Output of a DFT surrogate for known or invented materials (not simulated directly).

1. albite (NaAlSi<sub>3</sub>O<sub>8</sub>): ML-r²SCAN predicted bandgap energy 5.65 eV